{"compound": "SrNb2O5 (strontium niobium oxide)", "space_group": "Pmmm, No. 47", "method": "ML-HSE06", "predicted energy gap [eV]": 0.00}
{"compound": "ZnH2F14Sb2", "space_group": "P-1, No. 2", "method": "ML-HSE06", "predicted energy gap [eV]": 6.76}
{"compound": "Y4Te3 (yttrium telluride)", "space_group": "C2/m, No. 12", "method": "ML-HSE06", "predicted energy gap [eV]": 0.00}
{"compound": "Al2CaBaI2Cl8", "space_group": "P1, No. 1", "method": "ML-HSE06", "predicted energy gap [eV]": 5.38}